{"formula": "SrCaTe2O5", "sg": "Pc", "xc": "ML-r2SCAN+U", "remark": "without LO-TO splitting", "top optical phonon [cm⁻¹]": 738}
{"formula": "Sr2PdSn2As", "sg": "R3m", "xc": "ML-DFT-r2SCAN", "predicted band gap [eV]": 0.00}